Neural-network predictions.

tetragonal potassium titanium oxide (KTiO2) [P4/nmm] was studied in ML-DFT-r2SCAN, where its compression modulus equals 69 GPa.

cubic Sc6Ni13Ga4 intermetallic [Im-3m] was studied in ML-DFT-r2SCAN, where its compression modulus equals 141 GPa.

Within ML-DFT-r2SCAN, orthorhombic Sr9La2Y9In4 intermetallic [Fmm2] is found to have a compression modulus of 27.5 GPa.

tetragonal Mg4Ta2WAu5 intermetallic [P4/mmm] was studied in ML-DFT-PBEsol, where its compression modulus equals 128 GPa.

Within ML-DFT-r2SCAN, rhombohedral Ti4SnTe3Se3O13 [R-3m] is found to have a compression modulus of 46.7 GPa.

Within ML-r2SCAN+rVV10, orthorhombic barium zinc cadmium phosphide (Ba6ZnCd3P8) [I212121] is found to have a compression modulus of 49.9 GPa.

Ti2NiAl [I4/mmm] was studied in ML-DFT-r2SCAN, where its compression modulus equals 139 GPa.

Within ML-DFT-r2SCAN, tetragonal Mn10Zn2Fe15Co9 intermetallic [P41212] is found to have a compression modulus of 155 GPa.

Hf2SnTe2 [Pnma] was studied in ML-r2SCAN+D4, where its compression modulus equals 67 GPa.

orthorhombic Sr2Pt2Al intermetallic [Fdd2] was studied in ML-DFT-r2SCAN, where its compression modulus equals 69 GPa.

La2Ti3O9 [Cm] was studied in ML-DFT-r2SCAN, where its compression modulus equals 165 GPa.

monohydrocalcite (CaCO3·H2O) was studied in ML-r2SCAN+rVV10, where its compression modulus equals 65 GPa.